Compound	Method	Potential step due to the interface dipole [eV]
ditungsten carbide (010) on top of gadolinium niobate (110)	ML-r²SCAN+rVV10	2.49
K2MgH4(001) on top of cubic carbon(100)	ML-r²SCAN+rVV10	-2.15
P-3m1 Ta2C(0001) on Pnma GeS(100)	ML-r²SCAN+rVV10	1.01
La2Pd2O5(100) on top of sodium telluride (111)	ML-r²SCAN+rVV10	0.40
magnesium indium sulfide (100) on top of Te4O9(0001)	ML-r²SCAN+rVV10	0.97
FeAl3Si2(001) on top of tetragonal germanium dioxide (110)	ML-r²SCAN+rVV10	-1.23
lanthanum nitride (100) on top of InGaP2(100) [zincblende (110)]	ML-r²SCAN+rVV10	-2.34
KPrO2(0001) on top of beryllium sulfide (110), coincidence cell 3	ML-r²SCAN+rVV10	-1.78
silver(111) on top of CaZnF4(001)	ML-r²SCAN+rVV10	0.23
Bi2OS2(001) on top of dysprosium oxide (110)	ML-r²SCAN+rVV10	1.17
rubidium bromide (100) on top of CaPdF6(01-12)	ML-r²SCAN+rVV10	-1.11
tin disulfide (0001) on top of potassium hydride (100)	ML-r²SCAN+rVV10	1.33
Ti3AlN(110) on top of Sr3BiN(110)	ML-r²SCAN+rVV10	2.41
YCuS2(100) on top of zinc telluride (110)	ML-r²SCAN+rVV10	0.03
zinc monoantimonide (100) on top of zinc germanium nitride (100)	ML-r²SCAN+rVV10	-0.16
barium telluride (100) on top of yttrium oxyfluoride (0001)	ML-r²SCAN+rVV10	0.31
Pd3Sn(111) on top of yttrium indium oxide (11-20)	ML-r²SCAN+rVV10	0.66
tantalum pentoxide (110) on top of barium metasilicate (001)	ML-r²SCAN+rVV10	1.80
molybdenum disilicide (101) on top of KAs(001)	ML-r²SCAN+rVV10	3.36
F-43m ZnS(110) on P-43m Cu3NbS4(100)	ML-r²SCAN+rVV10	0.58
Ti2AlC(0001) on top of Ca4P2O(001)	ML-r²SCAN+rVV10	3.01
titanium dioxide (110) [P4_2/mnm] on top of 6H silicon carbide (0001)B	ML-r²SCAN+rVV10	0.11
rhombohedral indium monoselenide (0001) on top of silicon(110), coincidence cell 2	ML-r²SCAN+rVV10	0.13
sodium chloride (110) on top of strontium titanate (100), coincidence cell 3	ML-r²SCAN+rVV10	0.11
LaRu2(111) on top of aluminum phosphate (0001)	ML-r²SCAN+rVV10	-2.56
indium antimonide (110) on top of antimony trisulfide (100)	ML-r²SCAN+rVV10	0.07
barium zinc oxysulfide (010) on top of BaMg2Bi2(10-11)	ML-r²SCAN+rVV10	-0.02
P-3m1 CaMg2Bi2(10-11) on F-43m InSb(111)A	ML-r²SCAN+rVV10	-0.44
platinum manganese (001) on top of lutetium pyrosilicate (010)	ML-r²SCAN+rVV10	2.36
nickel monoaluminide (110) on top of tungsten diselenide (0001)	ML-r²SCAN+rVV10	0.54
zinc fluoride (101) on top of BaSiN2(010)	ML-r²SCAN+rVV10	2.36
hexagonal cadmium sulfide (11-20) on top of magnesium antimonide (10-11)	ML-r²SCAN+rVV10	1.00